Properties predicted by machine learning for possibly hypothetical materials.

## InMgSi (I4/mmm, no. 139)
ML-HSE06 results
estimated band gap: 0.00 eV

## amorphous InGeTeSe (atomic ratio In:Ge:Te:Se = 32:16:7:45)
ML-r2SCAN results
remark: a learned potential made the glass
static dielectric constant: 22.4

## Cu2Ag3S10 (P212121)
ML-r2SCAN+rVV10 results
energy of formation: -0.09 eV per atom

## In$_{0.4375}$Al$_{0.5625}$As$_{0.5}$P$_{0.5}$/Ge$_{1-x}$Sn$_x$ (x = 0.0625) on a (001) ZnS$_{0.75}$Te$_{0.25}$ substrate
ML-HSE06 with spin–orbit coupling results
remark: this method failed a lab check
hole barrier from the first layer into the second: -1.23 eV